Estimates, from a fitted model

Columns: ML-estimated H_V [GPa]; ML-estimated rigidity modulus [GPa]; ML-estimated formation enthalpy per atom [eV per atom]
SnB = 8.1 64 0.05
Pd0.96Pt0.02Bi1.02Ag0.027Tl0.003Se0.94S0.02 [P213] = 2.88 27.9 -0.38
WV2 = 5.5 62 -0.06
hexagonal LuPPd0.15Pt0.85 [P-6m2] = 6.5 54 -1.32
Sm2Pb2O7 = 8.6 71 -2.32
dihafnium nitride (Hf2N) = 11.2 106 -1.39
Ni2.44Ge0.56 = 4.09 72 -0.22
ZrTaNb = 3.24 32.0 -0.05
tetragonal Co2O [I4/mcm] = 5.2 46.6 -0.67
monoclinic Cu6Ge5 [C2/c] = 5.8 45.3 -0.02
Sr2Cu2HfO5 = 6.0 48.8 -2.60
ScRh3B0.85C0.15 = 9.6 94 -0.74
Ni2AlGe = 3.70 47.0 -0.47
Pr5Y3O12 = 7.4 58 -3.82
Bi1.6Ag0.4Pt = 2.46 25.4 -0.24
Al6Nb7 = 10.2 97 -0.41